Cu(001) on MgSiN2(100) (β-NaFeO2 structure) by ML-r²SCAN+rVV10 (remark: this method failed a lab check) -> work of separation 1.93 J/m2
Re(0001) in contact with ZnGa$_{2}$O$_{4}$(001) by ML-r²SCAN+rVV10 (remark: this method failed a lab check) -> work of separation 1.42 J/m2
Al$_{3}$Sc(111) in contact with B-terminated Mo$_{2}$B(001) by ML-r²SCAN+rVV10 (remark: this method failed a lab check) -> work of separation 3.34 J/m2
Al$_{3}$Sc(111) in contact with rutile-type TiO$_{2}$(101) by ML-r²SCAN+rVV10 (remark: this method failed a lab check) -> work of separation 1.65 J/m2
RuAl(110) in contact with Si$_{2}$N$_{2}$O(110) by ML-r²SCAN+rVV10 (remark: this method failed a lab check) -> work of separation 2.11 J/m2
Al3Sc(111) on CaTiO3(001) (orthorhombic perovskite structure) by ML-r²SCAN+rVV10 (remark: this method failed a lab check) -> work of separation 1.37 J/m2
Zn(0001) in contact with MoC(10$\bar{1}$0) by ML-r²SCAN+rVV10 (remark: this method failed a lab check) -> work of separation 2.03 J/m2
Cu(111) on Zr-ended CaZrO3(010) (orthorhombic perovskite structure) by ML-r²SCAN+rVV10 (remark: this method failed a lab check) -> work of separation 1.18 J/m2
Ni(001) in contact with AlN(11$\bar{2}$0) by ML-r²SCAN+rVV10 (remark: this method failed a lab check) -> work of separation 2.53 J/m2
Ir(001) in contact with TaC(110) by ML-r²SCAN+rVV10 (remark: this method failed a lab check) -> work of separation 5.47 J/m2
Pb(001) in contact with CaZrO$_{3}$(001) by ML-r²SCAN+rVV10 (remark: this method failed a lab check) -> work of separation 0.50 J/m2
Al(111) in contact with W$_{2}$C(111) by ML-r²SCAN+rVV10 (remark: this method failed a lab check) -> work of separation 3.13 J/m2
Tl(0001) in contact with polar orthorhombic hafnia-type HfO$_{2}$(100) by ML-r²SCAN+rVV10 (remark: this method failed a lab check) -> work of separation 0.45 J/m2
K(110) in contact with β-gallia-type Ga$_{2}$O$_{3}$(010) by ML-r²SCAN+rVV10 (remark: this method failed a lab check) -> work of separation 1.26 J/m2
Ce(111) in contact with TaN-terminated Ta$_{2}$N($\bar{1}$2$\bar{1}$1) by ML-r²SCAN+rVV10 (remark: this method failed a lab check) -> work of separation 3.27 J/m2
Sr(001) in contact with Ni$_{2}$Si(210) by ML-r²SCAN+rVV10 (remark: this method failed a lab check) -> work of separation 2.08 J/m2
K(110) on N-ended TaN(10−12) (tungsten carbide structure) by ML-r²SCAN+rVV10 (remark: this method failed a lab check) -> work of separation 1.23 J/m2
Pb(001) in contact with TiSi-terminated Ti$_{5}$Si$_{3}$(10$\bar{1}$1) by ML-r²SCAN+rVV10 (remark: this method failed a lab check) -> work of separation 1.63 J/m2
Mg(0001) on CdF2(110) (fluorite structure) by ML-r²SCAN+rVV10 (remark: this method failed a lab check) -> work of separation 1.82 J/m2
Os(0001) on BaO(110) (rock salt structure) by ML-r²SCAN+rVV10 (remark: this method failed a lab check) -> work of separation 1.28 J/m2
Mo(110) in contact with KCl(110) by ML-r²SCAN+rVV10 (remark: this method failed a lab check) -> work of separation 0.55 J/m2
Tl(0001) in contact with BeAl$_{2}$O$_{4}$(101) by ML-r²SCAN+rVV10 (remark: this method failed a lab check) -> work of separation 0.58 J/m2
Re(0001) on MoB(110) (α-MoB structure) by ML-r²SCAN+rVV10 (remark: this method failed a lab check) -> work of separation 4.74 J/m2
CuAu(101) in contact with PbWO$_{4}$(101) by ML-r²SCAN+rVV10 (remark: this method failed a lab check) -> work of separation 0.57 J/m2
CuZn(110) on Al2O3(100) (β-gallia structure) by ML-r²SCAN+rVV10 (remark: this method failed a lab check) -> work of separation 0.45 J/m2
RuAl(110) in contact with WSi$_{2}$(101) by ML-r²SCAN+rVV10 (remark: this method failed a lab check) -> work of separation 4.05 J/m2
Nb(110) in contact with NbO(110) by ML-r²SCAN+rVV10 (remark: this method failed a lab check) -> work of separation 3.65 J/m2
NiAl(110) in contact with MoN(0001) by ML-r²SCAN+rVV10 (remark: this method failed a lab check) -> work of separation 3.00 J/m2
V(110) in contact with Si-terminated Mo$_{5}$Si$_{3}$(110) by ML-r²SCAN+rVV10 (remark: this method failed a lab check) -> work of separation 4.67 J/m2
Y(0001) in contact with InTaO$_{4}$(010) by ML-r²SCAN+rVV10 (remark: this method failed a lab check) -> work of separation 3.35 J/m2
K(110) in contact with VSi$_{2}$(11$\bar{2}$1) by ML-r²SCAN+rVV10 (remark: this method failed a lab check) -> work of separation 0.93 J/m2
Ni(001) in contact with ScB$_{2}$(10$\bar{1}$1) by ML-r²SCAN+rVV10 (remark: this method failed a lab check) -> work of separation 4.12 J/m2